Please note that all values here are machine-learned estimates of the indicated method's results, not actual calculations or measurements. Some random noise has been added.

The ML-r2SCAN prediction for the interfacial work of separation (both surfaces relaxed, impurity retained by the one that binds it more strongly) of the La(111)/Al-ended 312 MAX-type Ti3AlC2(0001) interface after the addition of S at 12.3 atoms per nm² (remark: not checked against measurements) is 0.09 J/m2.
The relaxed interfacial work of separation that ML-r2SCAN assigns to the Li(110)/TaN-ended ε-Fe2N-type Ta2N(-12-11) junction incorporating S impurities at 3.9e14 cm⁻² (remark: not checked against measurements) is 1.7 J/m².
Going by ML-r2SCAN, the work of separation for Rh(111)/LiF(001) (rock salt structure) with 8.1 atoms of O per square nanometre between film and substrate (remark: not checked against measurements) should be 0.1 J/m2.
In the ML-r2SCAN description of the Ag(001)/ruthenium diboride-type RuB2(110) stack with B at an areal density of 4.6 nm^-2 between the layers (remark: not checked against measurements), the work of separation after relaxation is about 1.97 J/m2.
ML-r2SCAN+rVV10 separation energy per unit area (after relaxation, impurity kept on the side that minimizes the energy) for the W(110)/N-ended TaN(11-21) (ε-TaN structure) stack with Cl at a coverage of 3/4 ML between the layers (remark: this method has passed no lab check, and failed one on pairs that react): 1.3 J/m².
ML-r2SCAN+rVV10 | Ir(001) bonded to antifluorite-type Na2O(111) with H at an areal density of 11.5 nm^-2 in between (remark: this method failed a lab check: a work of adhesion's change between two substrates) | work of separation | 1.01 J/m²
The ML-r2SCAN prediction for the work of separation (relaxed separated slabs minus the joined interface, per unit area, with the impurity on its preferred side) of the Cr(110)/N-ended antiperovskite-type Ti3AlN(001) interface with 0.62 ML of Cl (remark: not checked against measurements) is 0.8 J/m2.
The ML-r2SCAN result for the relaxed separation work (lower of the values for leaving the impurity on the film or on the substrate) of an overlayer of Ta(110) on BaO-ended BaTiO3(001) (cubic perovskite structure) with F at a dose of 6.3e14 cm^-2 at the buried interface (remark: not checked against measurements) is about 0.86 J/m².
The table lists the ML-r2SCAN work of separation for Al(111)/MgB-ended aluminium diboride-type MgB2(10-14) with 12.6 Cl atoms per square nanometre between film and substrate (remark: not checked against measurements) as about 1.52 J/m2.
If you need the interfacial work of separation for Mo(110) on berlinite-type AlPO4(10-12) with N at 12.6 atoms per nm² between them (remark: this method failed a lab check: a work of adhesion's change between two substrates), ML-r2SCAN+rVV10 gives about 0.38 J/m2.
ML-r2SCAN puts the work of separation (relaxed separated slabs minus the joined interface, per unit area, with the impurity on its preferred side) for the Pd(001)/RuO2(110) (rutile structure) interface with 12.2 atoms/nm² of Cl (remark: not checked against measurements) at 1.1 J/m².
This section concerns the interface between W(110) and TaN-ended TaN(10-11) (tungsten carbide structure) containing 1.3e15 Zr atoms per square centimetre (remark: not checked against measurements), whose relaxed separation work (lower of the values for leaving the impurity on the film or on the substrate) in ML-r2SCAN is 3.43 J/m2.
With the ML-r2SCAN+rVV10 functional, the relaxed separation energy per unit area for Ag(111)/Ta3N5(011) (pseudobrookite structure) with H at a coverage of 1/2 ML between film and substrate (remark: this method failed its lab check) works out to about 0.8 J/m2.
The predicted film-substrate work of separation (including relaxation, with the impurity remaining on the surface where it is more stable) for Sn(100) on Mo5Si3(101) (W5Si3 structure) with H at a coverage of 0.58 ML where the two meet (remark: not checked against measurements), using ML-r2SCAN, is about 1.0 J/m².
For a system consisting of Sn(100) on delafossite-type PdCoO2(01-12) with an amount of S equivalent to 1/3 ML trapped beneath the film (remark: this method has passed no lab check, and failed one on pairs that react), the ML-r2SCAN+rVV10 film-substrate work of separation (including relaxation, with the impurity remaining on the surface where it is more stable) is 1.20 J/m².
Note on W(110)/Pd2Si(11-21) (Fe2P structure) with Ti at 0.88 monolayer coverage between film and substrate (remark: not checked against measurements): interfacial work of separation (both surfaces relaxed, impurity retained by the one that binds it more strongly) with ML-r2SCAN is about 3.6 J/m².
